Compound & Space group & Theory & Shear modulus of elasticity [GPa] \\
\hline
HfSc2N3 & R3m & ML-DFT-PBEsol & 178 \\
Mg-Ta-Mo compound MgTa$_{2}$Mo$_{2}$ & No. 139 & ML-DFT (r2SCAN) & 69 \\